{"formula": "Ba2Mg3H10", "sg": "C2/m", "xc": "ML-DD-r2SCANH with spin-orbit coupling", "energy by which the lowest direct gap exceeds the band gap with the DD-r2SCANH functional [eV]": 0.296}